Predictions of a model fitted to DFT (not calculations)

ML-r2SCAN+rVV10 run on KInSb₃P [P2₁/m] finished: estimated smallest direct gap = 0.73 eV
ML-DFT-r2SCAN run on Ti₆Al₆CoSbPd₂ [P6̄m2] finished: ρ_0λ product = 29.8 ×10⁻¹⁶ Ω m²
ML-DFT-r2SCAN run on LaGe₃N₅ [P2₁2₁2₁] finished: maximum longitudinal piezoelectric voltage coefficient g_33* = 20 mV m/N
ML-DFT-r2SCAN run on ZrCoAl [P6̄2m] finished: C13 = 122 GPa
ML-DFT-r2SCAN run on Lu₂SnO₄ [Immm] finished: upper limit of the phonon spectrum = 648 1/cm
ML-DFT-r2SCAN run on CuTaMn₄ [F4̄3m] finished: daylight transmittance of a 10 nm film = 15.9 %
ML-r2SCAN, of the electrons alone, at long wavelengths run on Y3BS6 [Cmc21] finished: index of refraction = 2.46
ML-DFT-r2SCAN run on RhZrTe₄ [P2/m] finished: upper limit of the phonon spectrum = 217 1/cm
ML-DFT-r2SCAN run on Tb₂ScS₂ [I4/mmm] finished: interband ε_2 at 3 eV = 5.33
ML-r2SCAN with HSE06 band edges run on SrSO₄ (strontium sulfate) [Pnma], N_O defect, in the growth that favours it most (remark: further charges may be stable) finished: defect formation energy ΔH_D,q (q = 0, E_F = E_V) = 3.62 eV
ML-r2SCAN+rVV10 run on Pm3̄m Ti₃InN(100)/F4̄3m GaN(100) interface finished: dipole-induced potential shift at the interface = -3.04 eV
ML-r2SCAN+rVV10 run on Ho2Th [R-3m] finished: product of resistivity and electron mean free path along the least favourable axis = 25.7 ×10⁻¹⁶ Ω m²